Surrogate-model predictions

Formula	System	Functional	Complex binding energy (S_O× + Nᵢ• ⇌ (S_O-Nᵢ)•, energy released on pairing) [eV]
cubic O₃Y₂	Nᵢ-S_O associate	ML-predicted hybrid DFT (HSE06)	1.04